Compound & Symmetry & Case & Functional & Remark & Result \\
\hline
hafnium (Hf) & P6$_3$/mmc, hexagonal & dilute Ir dopant & ML-r2SCAN meta-GGA & - & heat of solution from its element -0.4 eV \\
Cs9Bi3Te9Pb4S7 & P-1 & - & ML-r2SCAN meta-GGA & - & bulk modulus 13 GPa \\
ZrO2 & P21/c & O vacancy & ML-HSE06 hybrid DFT & further charges may be stable & transition level above valence band (0/-1) 5.0 eV \\
Ac$_3$NdYIn$_3$S$_8$ & P2$_1$/m, monoclinic & (001) face & ML-r2SCAN meta-GGA & 4f levels left out & ionization energy 4.8 eV \\
La6Au5Sn & Cmmm & (100) surface & ML-r2SCAN meta-GGA & - & work function 3.1 eV \\
CaLaAlO$_4$ & P2$_1$2$_1$2$_1$, orthorhombic & Ca on the La site & ML-r2SCAN with HSE06 band edges & further charges may be stable & transition level above valence band (0/-1) 1.1 eV \\
amorphous SnO$_2$–In$_2$O$_3$–MgO (82.2 mol% SnO$_2$, 8.1 mol% In$_2$O$_3$, 9.7 mol% MgO) & - & - & ML-r2SCAN+rVV10 & a learned potential made the glass & formation energy -1.8 eV/atom \\
C$_4$H$_8$N$_2$O & P2$_1$/c, monoclinic & - & ML-HSE06 hybrid DFT & - & estimated band gap 6.1 eV \\